Estimates, from a fitted model

# ML-estimated energy gap [electron volts]; ML-estimated thermal conductivity λ [W m⁻¹ K⁻¹]; ML-estimated Debye temperature [K]; ML-estimated mean atomic volume [Å³]
CrHg3Cl9: 2.82, 0.51, 134, 26.4
Cs5V4S12F: 1.34, 0.67, 167, 28.9
Tb2CdS4: 2.41, 2.62, 240, 25.1
AlCuSe1.6S0.4: 2.81, 2.04, 291, 20.8
Nd2TaAgO6: 3.35, 1.16, 328, 13.83
LiDyS2O8 (Pna21): 7.49, 2.40, 406, 12.32
MgIn2Se2O2: 2.03, 3.43, 263, 19.41
DyZn2O5: 3.69, 3.42, 408, 12.14
RbAg2Sb: 0.85, 0.86, 137, 28.3
Sb2Te4Sn0.29Ge0.71: 0.38, 0.65, 173, 30.8
Cr1.9Ga0.1O3: 3.24, 10.7, 697, 9.66
Ag1.39H0.61SrV4O12: 1.83, 1.17, 331, 13.65
CaSbNO2: 2.77, 3.18, 327, 15.56
In0.18B0.82As: 1.56, 67, 498, 15.72
ScCuBa0.0003Ca0.0097O2: 3.89, 6.0, 451, 12.87
SmSi66: 0.87, 31.5, 570, 20.3